Estimated by a model fitted to DFT

compound & method & remark & result \\
\hline
ζ-Fe2N-structured W$_{2}$C(101)/Rh(111) interface & ML-r2SCAN+rVV10 & this method has passed no lab check, and failed one on pairs that react & interface separation energy 4.86 J m-2 \\
P-6m2 WC(11-20) on R-3m Bi2Te3(0001) & ML-r2SCAN+rVV10 & this method failed a lab check: work of separation & work of separation per unit area 1.28 J m-2 \\
cubic YN(100) with a chalcopyrite MgGeP$_{2}$(001) overlayer & ML-r2SCAN+rVV10 & - & work of separation per unit area 1.44 J m-2 \\
trigonal CaCd$_{2}$As$_{2}$(0001) with a trigonal PtSe$_{2}$(0001) overlayer & ML-r2SCAN+rVV10 & this method failed a lab check: work of separation & work of separation per unit area 0.49 J m-2 \\
hexagonal LaZn$_{5}$(10$\bar{1}$0) with a monoclinic Ir$_{4}$Si$_{5}$(100) overlayer & ML-r2SCAN+rVV10 & - & work of separation per unit area 2.47 J m-2 \\
rhombohedral SnSb$_{2}$Te$_{4}$(0001) with a cubic TaN(100) overlayer & ML-r2SCAN+rVV10 & this method failed a lab check: work of separation & work of separation per unit area 0.93 J m-2 \\
Ti-terminated 211 MAX-structured Ti$_{2}$AlC(0001)/Ba(110) interface & ML-r2SCAN+rVV10 & this method has passed no lab check, and failed one on pairs that react & interface separation energy 1.8 J m-2 \\
orthorhombic YSi(001) with an α-Ti$_{3}$SiC$_{2}$(0001) overlayer & ML-r2SCAN+rVV10 & - & work of separation per unit area 2.75 J m-2 \\
Fm-3m PbSe(100) on R3m Ga3PO7(11-20) & ML-r2SCAN+rVV10 & - & work of separation per unit area 1.58 J m-2 \\
orthorhombic ZrSi(010) with a cubic LaPd$_{3}$(100) overlayer & ML-r2SCAN+rVV10 & - & work of separation per unit area 3.74 J m-2 \\
ε-ZnO$_{2}$H$_{2}$(001) with a hexagonal TaSi$_{2}$(10$\bar{1}$1) overlayer & ML-r2SCAN+rVV10 & this method failed a lab check: work of separation & work of separation per unit area 1.54 J m-2 \\
cubic PtP$_{2}$(100) with a C49 ZrSi$_{2}$(010) overlayer & ML-r2SCAN+rVV10 & this method failed a lab check: work of separation & work of separation per unit area 3.29 J m-2 \\